Estimates for ideal, clean interfaces

Within ML-r2SCAN+rVV10, a NbGa₃(001) (I4/mmm)/Co₂FeSi(100) (Fm3̄m) junction is found to have a work of separation of 4.42 J/m².
Within ML-r2SCAN+rVV10, a MoO₂(001) (P4₂/mnm)/RuAl(100) (Pm3̄m) junction is found to have a work of separation of 3.41 J/m².
Within ML-r2SCAN+rVV10, a LuMg(100) (Pm3̄m)/W₂B(001) (I4/mcm) junction is found to have a work of separation of 3.68 J/m².
Within ML-r2SCAN+rVV10, I4/mcm Mo5Ge3(110) on Fm-3m Al(110) is found to have a work of separation of 3.05 J/m².